These notes report only estimates from a machine-learned model of what the named methods would give, not calculations or measurements. Some random noise has been added.

Here the pair binding energy for an interstitial Ag atom next to Se on the O sublattice in HfO2 (P21/c) (remark: all defects neutral) is given by ML-predicted HSE06 as about 0.5 eV.
At the ML-predicted HSE06 level, the complex binding energy (sum of the two neutral formation energies minus that of the neutral pair) for the nearest-neighbour configuration of the Ta interstitial and the N-on-O substitution in bixbyite In2O3 is 3.5 eV.
Question: For an interstitial Ag atom and a single vanadium interstitial in adjacent positions in the α-quartz SiO2 lattice (remark: all defects neutral), what is the defect-defect binding energy in ML-predicted HSE06? Answer: about 0.23 eV.
Result for the 1NN complex of the P-on-O substitution with a single Si atom replacing O in HfO2 (Pca21), ML-predicted HSE06 level, pair binding strength (energy by which the neutral pair lies below its separate neutral constituents): about 1.0 eV.
For the Mg-on-Ga substitution directly beside Co at an interstitial site in wurtzite GaN, the neutral-pair binding energy (positive when the pair is more stable than its separate neutral parts) at the ML-predicted HSE06 level of theory is 3.59 eV.
The entry for a defect pair in anatase TiO2 with Pd occupying one Ti site next to Se occupying one O site (remark: all defects neutral) records the ML-predicted HSE06 binding energy as about 1.8 eV.
ML-predicted HSE06 predicts the pairing energy (isolated neutral defects minus neutral pair, positive if bound) for the 1NN complex of Ag substituting for B with one Na atom in an interstitial position in zinc-blende BAs to be 2.1 eV.
With ML-predicted HSE06, the binding energy (cost of moving the two defects far apart, all species neutral) for 4H-SiC with substitutional Se on the C site sitting right next to a single Br atom replacing C is -0.4 eV.
The entry for the nearest-neighbour pair of an extra Fe atom between lattice sites and Cl substituting for O in rutile TiO2 (remark: all defects neutral) records the ML-predicted HSE06 defect-pair binding energy as -0.5 eV.
For reference, the ML-predicted HSE06 pair dissociation energy (energy needed to split the neutral pair into isolated neutral defects) for a defect pair in cubic BN with one O atom in an interstitial position next to the Co_B substitutional defect is 1.7 eV.
